# Predictions of a model fitted to DFT for known or invented materials

Q: What does ML-DFT-HSE06 give for the (211) surface plane of Ac2MgMnO6 (actinium magnesium manganese oxide) [Fm-3m, #225] (from the bulk band edges)?
A: The ionization potential (IP) is 6.87 eV.

Task: estimate the ML-DFT-HSE06 result for the (20-25) surface plane of MoSi2N4 [R3m, #160] (from the bulk band edges).
Answer: ionization potential (IP) 5.46 eV

Task: estimate the ML-DFT-r2SCAN result for the (010) surface plane of Mg2SiO5 [Imm2, #44] (from the bulk band edges).
Answer: ionization potential (IP) 6.71 eV

Q: What does ML-r²SCAN+U give for the (001) surface of Sr3Mn2O5 [Immm] (from the bulk band edges)?
A: The ionization potential (IP) is 2.86 eV.

Task: estimate the ML-DFT-HSE06 result for the (110) surface plane of CsAg2VSeS3 [P1, #1] (from the bulk band edges).
Answer: ionization potential (IP) 4.87 eV

Q: What does ML-r²SCAN+U give for the (110) surface plane of Ca2AlMoO6 (calcium aluminum molybdenum oxide) [I4/mmm, #139] (from the bulk band edges)?
A: The ionization potential (IP) is 3.69 eV.

Q: What does ML-r²SCAN+U give for the (100) surface plane of SrTiF5 (strontium titanium fluoride) [C2/c, #15] (from the bulk band edges)?
A: The ionization potential (IP) is 5.34 eV.

Task: estimate the ML-DFT-r2SCAN result for the (20-1) surface plane of Y2Zr9Sc4N18 (yttrium zirconium scandium nitride) [Cm, #8] (from the bulk band edges).
Answer: ionization potential (IP) 4.56 eV

Q: What does ML-DFT-r2SCAN give for the (100) surface plane of SrLiTa2BeAgO8 [P-1, #2] (from the bulk band edges)?
A: The ionization potential (IP) is 5.34 eV.

Task: estimate the ML-DFT-HSE06 result for the (10-12) surface plane of Sr3Ta4O13 (strontium tantalum oxide) [P-3m1, #164] (from the bulk band edges).
Answer: ionization potential (IP) 7.38 eV

Task: estimate the ML-DFT-r2SCAN result for the (11-1) surface plane of copper(II) pyrovanadate [C2/c, #15] (from the bulk band edges).
Answer: ionization potential (IP) 7.17 eV

Q: What does ML-r²SCAN+rVV10 give for the (100) surface plane of Mo7CS16 [P2_1/m, #11] (from the bulk band edges)?
A: The ionization potential (IP) is 5.46 eV.